Surrogate-model predictions

ML-estimated r2SCAN+rVV10 predicts that P63/mmc Ru(10-11) on I4/mmm NbPd3(001) has a work of separation (WoS) of 5.7 J/m^2. ML-estimated r2SCAN+rVV10 gives the interface between aluminum (001) and V-terminated SrVO3 (001) (cubic perovskite structure) (remark: this method has passed no lab check, and failed one on pairs that react) an interfacial cleavage energy of 1.59 J/m^2. ML-estimated r2SCAN+rVV10 predicts that the interface between cerium (111) and lithium phosphate (110) (lithiophosphate structure) (remark: this method failed a lab check: a work of adhesion's change between two substrates) has an interfacial cleavage energy of 0.91 J/m^2. ML-estimated r2SCAN+rVV10 gives the Cmc2_1 disilicon dinitride oxide (110)/P2/c scandium niobate (110) interface a work of separation (WoS) of 2.08 J/m^2.